SrDy2O4 [P2_13] by ML-hybrid DFT (HSE06) (remark: 4f levels left out) => estimated VBM–CBM gap 5.35 eV
YFe3O2(SeO3)2Cl [Pmmn] by ML-hybrid DFT (HSE06) => estimated VBM–CBM gap 3.70 eV